Surrogate-model predictions

| formula | space group | case | functional | remark | result |
|---|---|---|---|---|---|
| monoclinic ZrO2 | P21/c | first-neighbour pair formed by a single Sc atom replacing Zr and Na at a site normally held by Zr | surrogate HSE06 | - | binding energy for all-neutral constituents 0.82 eV |
| HfZrO4 | Pc | complex of Na on the Zr sublattice and C at a site normally held by Hf at nearest-neighbour separation, an ordered alloy | ML-HSE06 | - | reaction energy gain for C_Hf(+1) + Na_Zr(-1) → C_Hf–Na_Zr(0) 1.65 eV |
| diamond (C) | - | complex of an extra, interstitial Fe atom and a N interstitial | ML-estimated HSE06 | shallow levels aren't counted | E(+1/0) − E_VBM 2.63 eV |
| alpha-quartz SiO2 | P3221 | extra, interstitial F atom beside a Cu atom at an interstitial site | surrogate HSE06 | - | energy gain upon Cu_i(+1) + F_i(0) → Cu_i–F_i(+1) 1.93 eV |